Sc5FeSe3O15 (space group P2/m, No. 10) | ML-r²SCAN | ε0 − ε∞ 10
BaMnMo2O8 (space group R-3, No. 148) | ML-r²SCAN+U and HSE06 | ε0 − ε∞ 8
BaIn2(P2O7)2 (space group C2/c, No. 15) | ML-r²SCAN+U and HSE06 | ε0 − ε∞ 6
RaAt2 (space group P21/c, No. 14) | ML-r²SCAN+rVV10 and HSE06 | ε0 − ε∞ 4.2
RaSrPdS3 (space group Imm2, No. 44) | ML-r²SCAN | ε0 − ε∞ 8
C24H20BRb (space group I-42m, No. 121) | ML-r²SCAN and r²SCAN+rVV10 | ε0 − ε∞ 0.32
La3InO6 (space group Cmc21, No. 36) | ML-r²SCAN and r²SCAN+rVV10 | ε0 − ε∞ 13
Sr2ZrO5 (space group C2/c) | ML-r²SCAN | ε0 − ε∞ 12
K3Al3TaSi2O14 (space group P321, No. 150) | ML-r²SCAN | ε0 − ε∞ 5
LiTlBr4 (space group I-4, No. 82) | ML-r²SCAN+rVV10 and PBEsol+U | ε0 − ε∞ 2.8
VGa2S4 (space group P-3m1) | ML-r²SCAN+rVV10 and PBEsol+U | ε0 − ε∞ 1.9
Cu3VS4 (space group P-43m, No. 215) | ML-r²SCAN | ε0 − ε∞ 0.38
Ag2ZnSiO4 (space group Pc, No. 7) | ML-r²SCAN | ε0 − ε∞ 5
SrCaGeSbAs (space group Cmc21) | ML-r²SCAN and r²SCAN+rVV10 | ε0 − ε∞ 6
Ba2LaAlS5 (space group Cmc21) | ML-r²SCAN | ε0 − ε∞ 7
SrNi3O4 (space group Ama2, No. 40) | ML-PBEsol+U | ε0 − ε∞ 5